Estimated by a model fitted to DFT

| crystal | space group | case | theory | remark | result |
|---|---|---|---|---|---|
| alpha-Al2O3 | R-3c | Fe at a site normally held by Al next to Na substituting for Al | surrogate HSE06 | shallow levels aren't counted | -1/-2 thermodynamic level (from VBM) 2.16 eV |
| monoclinic HfO2 | - | vacancy on the O sublattice with a single Re atom replacing Hf as its nearest neighbour | ML-estimated HSE06 | shallow levels aren't counted | thermodynamic charge transition level (+4/+3) from the valence band 2.1 eV |